Estimated by a model fitted to DFT

Cmc21 Al4CO4(110) on P212121 GeF2(101) by estimated r2SCAN+rVV10 => work of separation per unit area 1.23 J m⁻²
LaOBr (001) (matlockite structure) covered by Tl (0001) by estimated r2SCAN+rVV10 (remark: this method failed a lab check: a work of adhesion's change between two substrates) => interface separation energy 0.33 J m⁻²
Fm-3m Co2MnSi(110) on P21/m Bi2In4S9(100) by estimated r2SCAN+rVV10 (remark: this method failed a lab check: work of separation) => work of separation per unit area 1.19 J m⁻²
P21 HfZrO4(001) [ferroelectric hafnia (100)] on P-31m CdAs2O6(10-12) by estimated r2SCAN+rVV10 => work of separation per unit area 1.55 J m⁻²
P4/mmm FeNi(001) on Fd-3m C(111) by estimated r2SCAN+rVV10 (remark: this method failed a lab check: work of separation) => work of separation per unit area 4.92 J m⁻²
ZnGa2O4 (001) (spinel structure) covered by Pd (111) by estimated r2SCAN+rVV10 (remark: this method failed a lab check: a work of adhesion's change between two substrates) => interface separation energy 1.4 J m⁻²
C2/m Pt3Si(10-1) on Pm-3m ZrRh3(110) by estimated r2SCAN+rVV10 => work of separation per unit area 4.67 J m⁻²
Ti2N (101) (anti-rutile structure) covered by Rh (111) by estimated r2SCAN+rVV10 (remark: this method has passed no lab check, and failed one on pairs that react) => interface separation energy 4.39 J m⁻²